Estimates, from a fitted model

Each compound, then its ML-estimated band gap [eV]
Zn0.9Cu0.1I2 3.34
As1 Co1 O4 2.15
Ag1 Bi1 Br1 Cs2 I5 1.99
C24H56BiI9Pd4 2.08
potassium dysprosium selenide (KDySe₂) 3.09
Hg₀.₂₂SeZn₀.₇₈ 1.52
SrTiV₀.₇₅As₁.₂₅O₈ 2.79
As3 Bi1 C2 O11 (P2₁/c) 3.79
C3Cl 2.68
AlSbCdTe (R3m) 1.76
CdFe2Se4Sn (Pmn21) 1.02
CsTm(SnSe3)2 1.70
barium vanadium scandium sulfide (Ba₂VScS₆) 0.72
dysprosium iron copper sulfide (DyFeCuS₃) 1.18
La2 Mo4 Na2 O15 S1 3.05
potassium holmium silver selenide (KHo₂Ag₃Se₅) 1.78